Estimates, from a fitted model

For each compound: ML-estimated bandgap [electron volts]; ML-estimated average atomic volume [Å³]; ML-estimated elastic modulus E [GPa]; ML-estimated formation enthalpy per atom [eV/atom]; ML-estimated thermal conductivity [W m⁻¹ K⁻¹]
O8Te2Zr (space group P2_13, no. 198): 3.57 14.7 126 -1.8 4.7
Bi3ClO8Si2: 3.89 15.1 99 -2.1 1.8
Ba0.387Sm0.0362Eu0.5678TiO2.95: 2.07 12.4 233 -3.5 2.4
Rb0.99Sn0.01InTe3O8: 3.90 17.3 48.9 -1.4 1.2
RbZrCu0.96Ag0.04S3: 1.43 22 62 -1.4 1.0
AgBa2GaTe4: 1.21 33 43.4 -1.2 0.63
Hg2Se4Si: 1.61 26 45.7 -0.38 0.62
Ag5PS4Cl1.88Br0.12: 2.70 22 26.1 -0.39 0.23
K0.96Cs0.04YS2: 4.02 26 73 -2.2 3.7
AsHgRbSe3: 1.83 30 25.2 -0.54 0.43
Bi6Ca4S13: 1.12 25 61 -1.0 1.0
RbSb2Se3: 1.43 32 25.8 -0.56 0.78
CrErS3: 1.11 18.4 118 -1.6 1.9
Li0.34Ni0.66O: 1.00 8.7 171 -1.4 8
In5.82Al0.18S7: 1.13 23 47.6 -0.69 1.0
As2Ge3: 0.78 21 87 -0.05 6.7
Se4SiZr2: 0.90 23 80 -1.3 1.9
Lu0.3Dy0.7VO4: 3.63 13.3 139 -3.2 6.5
CdSb0.05Ga1.95O4 (space group Fd-3m, no. 227): 3.65 11.4 157 -2.0 6.4
Nd1.96La0.04Hf2O7: 5.05 13.8 234 -3.9 1.9
Mn0.21Zn0.79SiN2: 3.94 10.9 260 -1.0 10
CsMn2S6Tb: 1.46 25 41.9 -1.3 1.2
Rb2CuI2Cl2 (space group Cmce): 1.58 34 17.1 -1.4 0.62
Tl0.6In0.8Sn0.4Se2: 1.42 28 36.5 -0.53 0.47